ML estimates:

single-layer GaSe on a Co (10-10) electrode by ML-r²SCAN+rVV10 with HSE06 band edges (remark: this method failed a lab check) => electron injection barrier 0.76 eV
trigonal Al6Cd2TeS10 (10-11) (space group P3m1, #156) by ML-r²SCAN+rVV10 => IP 5.87 eV
monoclinic Ba3Si4P6 (10-1) (space group P2_1/m, #11), from the bulk band edges by ML-hybrid DFT (HSE06) => IP 3.04 eV
single-layer TiS3 on an Al (110) electrode by ML-r²SCAN+rVV10 with HSE06 band edges (remark: this method failed a lab check) => electron injection barrier 0.12 eV
triclinic Ba2Ta2Zn3Cu2S11 (space group P-1, #2) by ML-HSEsol => optical dielectric constant 5.14
EuBO3 (space group P21/m), (101) surface, from the bulk band edges by ML-DFT (r2SCAN) => IP 6.09 eV
orthorhombic CuPdF7 (space group Imma, #74) by ML-DFT (r2SCAN) (remark: without LO-TO splitting) => highest phonon wavenumber at q = 0 (without LO–TO splitting) 684 cm⁻¹
tetragonal BaBrF5 (100) (space group I4/mcm, #140) by ML-DFT (r2SCAN) => surface formation energy 0.21 J/m2
triclinic Ba2Ti12Sb5Pd7 (space group P1, #1) by ML-DFT (r2SCAN) => estimated energy band gap 0.00 eV
monoclinic Sr4TiGe2B2O13 (space group P2_1/c, #14), evaluated at temperature T = 300 K by ML-DFT (r2SCAN) => κ_lat without phonon-isotope scattering 1.99 W/(m K)
tetragonal Cr4Sn4Cl7F21 (space group P4/mbm, #127) by ML-hybrid DFT (HSE06) => estimated energy band gap 3.89 eV
single-layer WS2 on a Ta (100) electrode by ML-r²SCAN+rVV10 => unrelaxed work of adhesion 2.06 J/m2